This document contains no calculations or measurements, only machine-learned estimates of what each named method would give. Some random noise has been added.

Note on Bi(0001) bonded to Ta2C(01-12) with an amount of C equivalent to 0.38 ML in between (remark: this method has passed no lab check, and failed one on pairs that react): interfacial work of separation (both surfaces relaxed, impurity retained by the one that binds it more strongly) with ML-predicted r²SCAN+rVV10 is about 1.3 J/m².
In the case of the Zn(0001)-on-AlF3(01-12) interface carrying 1.0e15 atoms/cm² of Mn (remark: not checked against measurements), the impurity-modified work of separation from ML-predicted r²SCAN is 0.2 J/m².
Within the ML-predicted r²SCAN approximation, the relaxed separation work for the Sr(001)/ZrN(110) junction incorporating Cl at a dose of 4.5e14 cm^-2 (remark: not checked against measurements) takes the value 1.36 J/m².
The relaxed film-substrate work of separation obtained with ML-predicted r²SCAN for the Pb(001)/TaSi2(10-11) interface after the addition of S at a dose of 2.7e14 cm^-2 (remark: not checked against measurements) is 0.79 J/m².
Evaluating the relaxed adhesion energy (work per area to split the interface, minimized over which surface keeps the impurity) for an interface holding Mn at an areal density of 3.9 nm^-2 between Pb(001) and Mo2C(101) (remark: this method has passed no lab check, and failed one on pairs that react) with ML-predicted r²SCAN+rVV10 gives 2.2 J/m².
Within the ML-predicted r²SCAN+rVV10 approximation, the work of separation for the Tl(0001)/MoB2(01-12) interface after the addition of 13.9 atoms of O per square nanometre (remark: this method has passed no lab check, and failed one on pairs that react) takes the value 1.6 J/m².
ML-predicted r²SCAN+rVV10 impurity-modified work of separation for RuAl(110) on NbB(111) with Ti at an areal density of 8.1 nm^-2 between them (remark: this method has passed no lab check, and failed one on pairs that react): 3.7 J/m².
The ML-predicted r²SCAN data give the interfacial work of separation (both surfaces relaxed, impurity retained by the one that binds it more strongly) for Au(111)/BeO(11-20) with 1.2e15 Zr atoms per square centimetre between film and substrate (remark: not checked against measurements) as 1.70 J/m².
We report the ML-predicted r²SCAN film-substrate work of separation (including relaxation, with the impurity remaining on the surface where it is more stable) for a layer of Cr(110) on a substrate of N-terminated ε-TaN-structured TaN(11-21) with B at a dose of 8.6e14 cm^-2 sandwiched between them (remark: not checked against measurements) as 3.20 J/m².
Our ML-predicted r²SCAN+rVV10 estimate of the relaxed adhesion energy (work per area to split the interface, minimized over which surface keeps the impurity) for Sn(100)/B-terminated ZrB2(0001) with 6.2 atoms of B per square nanometre between film and substrate (remark: this method has passed no lab check, and failed one on pairs that react) is about 1.37 J/m².
